Estimates, from a fitted model

For each compound: ML-estimated band gap [eV]; ML-estimated heat of formation [eV/atom]; ML-estimated thermal conductivity k [W/(m K)]; ML-estimated highest Raman-active frequency [THz]; ML-estimated linear thermal expansion coefficient [10⁻⁶/K]
Gd2F3 = 1.29, -3.38, 2.5, 11.3, 16
MnHO₄ = 1.99, -0.99, 3.3, 55.0, 32
Cu9.9Ag0.1Zn2Sb4S13 = 1.37, -0.38, 0.9, 10.9, 10
NaPSeO₆ = 4.98, -1.71, 3.7, 33.3, 18
RbSrAsSe4 = 1.97, -1.05, 0.8, 8.99, 25
MgBiIO₂ = 3.09, -1.71, 1.5, 18.3, 16
Cu₂ZnSnTe₁.₄Se₂.₆ = 0.92, -0.42, 2.4, 6.84, 9
Ag₂SrSi₀.₈Ge₀.₂S₄ = 2.09, -0.98, 0.54, 15.6, 14
LaCaSeO = 2.08, -2.85, 14, 12.2, 14
Li2WSe3.2S0.8 = 2.09, -0.83, 1.9, 14.6, 22
Y₃BeTl₃Se₆O₁₉ = 4.27, -1.82, 1.3, 27.0, 19
NaTlSe2 = 1.52, -0.66, 0.69, 6.36, 23
K2LiIrC6N6 = 6.35, -0.23, 2.1, 63.7, 25
Cu3CsSn2N6 = 1.00, 0.19, 5.8, 23.1, 11
Cs₂LiLuCl₆ = 7.79, -2.49, 0.78, 8.58, 35
RbSnBi3O7 = 2.86, -1.51, 1.0, 21.2, 12